{"formula": "Mg₄Te₃Se", "sg": "P4̄3m", "case": "v(Mg) defect, in the growth that favours it most", "xc": "ML-r2SCAN+rVV10 with HSE06 band edges", "remark": "further charges may be stable", "formation energy at the VBM for charge state +1 [eV]": 2.1}
{"formula": "Sr3As4", "sg": "Fdd2", "case": "Se on As's site, in the growth that favours it most", "xc": "ML-r2SCAN+rVV10 with HSE06 band edges", "remark": "further charges may be stable", "formation energy at the VBM for charge state +1 [eV]": 0.6}
{"formula": "BaGaF₅", "sg": "P2₁2₁2₁", "case": "Cl(F) defect, in the growth that favours it most", "xc": "ML-r2SCAN with HSE06 band edges", "remark": "further charges may be stable", "formation energy at the VBM for charge state +1 [eV]": -1.3}
{"formula": "Sr₂Ca₁₇Mg₁₁Sn₆O₄₂", "sg": "P2₁", "case": "v(Sn) defect, in the growth that favours it most", "xc": "ML-r2SCAN with HSE06 band edges", "remark": "further charges may be stable", "formation energy at the VBM for charge state +1 [eV]": 4.7}